ML-r2SCAN+rVV10 with HSE06 band edges predicts that the NbIr₃(100) [Pm3̄m]/Ag₂SO₄(001) [Fddd] interface (remark: this method failed a lab check) has an n-SBH of 0.98 eV.
ML-r2SCAN+rVV10 with HSE06 band edges gives P-6m2 MoP(0001) on Fd-3m CoAl2O4(100) (remark: this method failed a lab check) an n-SBH of 2.91 eV.
ML-r2SCAN+rVV10 with HSE06 band edges gives the AuSn(101̄1) [P6₃/mmc]/AlPO₄(0001) [P3₁21] interface (remark: this method failed a lab check) an n-SBH of 3.63 eV.
ML-r2SCAN+rVV10 with HSE06 band edges gives the Na(110) [Im3̄m]/CaNb₂O₆(010) [Pbcn] interface (remark: this method failed a lab check) an n-SBH of 0.52 eV.
ML-r2SCAN+rVV10 with HSE06 band edges predicts that the Ni₂Si(001) [Pnma]/CaO(100) [Fm3̄m] interface, lattice match 2 (remark: this method failed a lab check) has an n-SBH of 2.02 eV.
ML-r2SCAN+rVV10 with HSE06 band edges gives the Mo₅Si₃(110) [I4/mcm]/PbF₂(111) [Fm3̄m] interface (remark: this method failed a lab check) an n-SBH of 1.92 eV.
ML-r2SCAN+rVV10 with HSE06 band edges gives the Co₂AlSi₂(011̄1) [P3̄m1]/Na₂PtO₂(001) [Immm] interface (remark: this method failed a lab check) an n-SBH of 1.46 eV.
ML-r2SCAN+rVV10 with HSE06 band edges predicts that the SrPd₂(100) [Fd3̄m]/YAlO₃(001) [Pnma] interface (remark: this method failed a lab check) has an n-SBH of 3.49 eV.
ML-r2SCAN+rVV10 with HSE06 band edges gives the Cu(100) [Fm3̄m]/Ca₃SnO(100) [Pm3̄m] interface, lattice match 3 (remark: this method failed a lab check) an n-SBH of 0.80 eV.
ML-r2SCAN+rVV10 with HSE06 band edges gives the Sn(100) [I4₁/amd]/AlPO₄(0001) [P3₁21] interface (remark: this method failed a lab check) an n-SBH of 3.51 eV.
ML-r2SCAN+rVV10 with HSE06 band edges gives the VN(100) [Fm3̄m]/CaZnF₄(001) [I4₁/a] interface (remark: this method failed a lab check) an n-SBH of 1.28 eV.
ML-r2SCAN+rVV10 with HSE06 band edges predicts that the Cu(111) [Fm3̄m]/BaZnF₄(010) [Cmc2₁] interface (remark: this method failed a lab check) has an n-SBH of 2.03 eV.
ML-r2SCAN+rVV10 with HSE06 band edges gives the Al(110) [Fm3̄m]/Ba₂ZnAs₂(010) [Ibam] interface (remark: this method failed a lab check) an n-SBH of 0.28 eV.
ML-r2SCAN+rVV10 with HSE06 band edges gives the CuAl(001) [C2/m]/BaTiO₃(100) [Amm2] interface (remark: this method failed a lab check) an n-SBH of 0.24 eV.
ML-r2SCAN+rVV10 with HSE06 band edges predicts that the YSb(100) [Fm3̄m]/InGaSb₂(112) [P4̄m2] [zincblende (110)] interface (remark: this method failed a lab check) has an n-SBH of 0.11 eV.
ML-r2SCAN+rVV10 with HSE06 band edges gives the RhSi(100) [P2₁3]/SrO(100) [Fm3̄m] interface (remark: this method failed a lab check) an n-SBH of 1.73 eV.